* zinc chromium oxide (Zn3CrO6) (space group P-1): ML-DFT (r2SCAN) static dielectric constant 13
* vanadium ruthenium oxide (VRuO5) (space group Cm): ML-r2SCAN+U+rVV10 and HSE06 static dielectric constant 34
* AcHS (space group P63/mmc): ML-r2SCAN and r2SCAN+rVV10 static dielectric constant 15
* Mg2OSe (space group P4/nmm): ML-r2SCAN and r2SCAN+rVV10 static dielectric constant 15
* calcium zinc oxide (Ca4ZnO5) (space group C2/m): ML-DFT (r2SCAN) static dielectric constant 27
* magnesium vanadium chloride (MgVCl6) (space group R-3): ML-r2SCAN+U, with HSE06's ε∞ static dielectric constant 9
* SrSi7N10 (space group Pc): ML-r2SCAN and r2SCAN+rVV10 static dielectric constant 14
* Zr3Si7SeS19 (space group Cmcm): ML-DFT (r2SCAN) static dielectric constant 7
* ordered Hg0.5Zn0.5F2 (space group C2/c): ML-DFT (r2SCAN) static dielectric constant 10
* Tl2BaTiTe4 (space group I-42m): ML-HSEsol static dielectric constant 22
* iron molybdenum oxide (Fe2MoO6) (space group C2): ML-PBEsol+U static dielectric constant 11
* FeGeOS (space group P212121): ML-DFT (r2SCAN) static dielectric constant 16